Surrogate-model predictions

We ran ML-predicted HSE06 on Be on the In site next to substitutional Ta on the In sublattice in bixbyite In2O3 (remark: shallow levels aren't counted) and found that its E(+2/+1) − E_VBM is 0.5 eV.
We ran ML-HSE06 on the first-neighbour pair formed by a single Si atom replacing Hf and substitutional In on the Hf site in Hf0.5Zr0.5O2 in hafnia's polar orthorhombic form, with Hf and Zr in alternate (001) planes (remark: shallow levels aren't counted) and found that its depth of the 0/-1 level below the CBM is 4.45 eV.
We ran surrogate HSE06 on interstitial Na paired with an O interstitial in zinc-blende ZnSe (F-43m) and found that its charge-conserving binding energy for Na_i(+1) + O_i(0) → Na_i–O_i(+1) is 0.28 eV.
We ran ML-predicted HSE06 on the Nb_W-Ti_W complex in 2H-WSe2 and found that its energy lowering upon pairing, Nb_W(-1) + Ti_W(0) + h⁺ → Nb_W–Ti_W(0) is 0.06 eV.
We ran estimated HSE06 on one Mg atom in place of a host C atom immediately neighbouring Mn on the C sublattice in diamond and found that its charge-conserving binding energy for Mg_C(+1) + Mn_C(+1) → Mg_C–Mn_C(+2) is 4.7 eV.
When sulfur on the oxygen site beside an I_O substitution in hafnon, HfSiO4 is calculated with surrogate HSE06 (remark: shallow levels aren't counted), the position of the +5/+3 level above the VBM is 0.43 eV.
When P on Si's site next to Sn on C's site in 4H-SiC is calculated with surrogate HSE06 (remark: shallow levels aren't counted), the +2/+1 ionization level above the VBM is 0.15 eV.
We ran ML-predicted HSE06 on the vanadium interstitial adjacent to an As-on-Ga antisite in zinc-blende gallium monoarsenide (F4̄3m, no. 216) and found that its pairing energy (> 0 is attractive) for (As_Ga–vanadiumᵢ)× from As_Ga× + vanadiumᵢ× is 1 eV.
We ran ML-predicted HSE06 on Ba on Mo's site next to Sc on Mo's site in molybdenite (MoS2) (P63/mmc) (remark: shallow levels aren't counted) and found that its 0/-1 thermodynamic level below the CBM is 1.15 eV.
We ran ML-estimated HSE06 on Ta on the Al sublattice adjacent to the Hf-on-Al substitution in w-AlN (remark: shallow levels aren't counted) and found that its (+2/+1) level measured from the valence band maximum is 3.47 eV.
We ran ML-predicted HSE06 on Ge at a site normally held by Ga directly beside substitutional Y on the Ga site in β-Ga2O3 and found that its binding energy (positive if they attract) (Ge_Ga(+1) + Y_Ga(0) → Ge_Ga–Y_Ga(+1)) is 0.05 eV.
When diffusing Nb interstitials [+3] in GeO2 (P42/mnm) (rutile) is calculated with surrogate r2SCAN, the migration barrier is 1.63 eV.
When migration of interstitial ruthenium in HfO2 (P21/c) (monoclinic, charge 0) is calculated with ML-predicted r2SCAN, the hopping barrier for long-range diffusion is 2.54 eV.
We ran ML-r2SCAN on interstitial W atoms with charge +1 in Si (diamond-cubic) and found that its rate-limiting migration barrier is 1.76 eV.
When the Ga_Zr-Na_i pair in monoclinic ZrO2 is calculated with ML-estimated HSE06, the binding energy for E_F pinned at the conduction band's bottom is 0.77 eV.
When interstitial K as a nearest neighbour of one N atom in place of a host P atom in zinc-blende GaP (F-43m) is calculated with estimated HSE06, the charge-conserving binding energy for N_P(0) + K_i(+1) + 2 e⁻ → N_P–K_i(-1) is 0.25 eV.
When a single Ti atom replacing Ga with the Ge_Ga substitutional defect as its nearest neighbour in zinc-blende GaSb is calculated with ML-estimated HSE06, the binding energy (positive if they attract) (Fermi level at the valence band's top) is -0.21 eV.
When a complex of B on the Si site and interstitial vanadium in beta-Si₃N₄ is calculated with ML-predicted hybrid DFT (HSE06), the E_bind ((B_{Si}-vanadiumᵢ)⁰ formed from B_{Si}¹⁻ + vanadiumᵢ¹⁺, > 0 is attractive) is 1.48 eV.
We ran estimated r2SCAN on the +1 state of the Li_B–V_B complex in BAs (F-43m) (zinc-blende) and found that its migration barrier is 3.24 eV.
When a complex of the P_Mg substitutional defect and an extra C atom between lattice sites at nearest-neighbour separation in rock-salt MgO is calculated with estimated HSE06 (remark: shallow levels aren't counted), the transition level above valence band (+2/+1) is 2.64 eV.
When vacancy-mediated Au diffusion in TiC (Fm-3m) (rock-salt, on C's site, paired with a vacancy of C) is calculated with ML-estimated r2SCAN, the migration barrier is 4.59 eV.
We ran ML-estimated HSE06 on the La_In-Mg_In complex in InGaZnO4 (P2/m) (an ordered alloy) (remark: shallow levels aren't counted) and found that its +1/0 transition level relative to the CBM (downward) is 2.72 eV.
We ran ML-predicted r2SCAN on Pt migration by the interstitial mechanism in Y2O3 (Ia-3) (bixbyite, charge +4) and found that its migration barrier is 2.02 eV.
We ran estimated HSE06 on N occupying one O site adjacent to an interstitial Cu atom in anatase TiO2 (I41/amd) (remark: shallow levels aren't counted) and found that its +8/+7 ionization level above the VBM is 1.21 eV.